Approximate values from a learned model (not first-principles results).

Calculations on the (113) face of orthorhombic Hf4Mo3Sc2 (No. 62) with ML-DFT-r2SCAN yield a work function of 3.8 eV.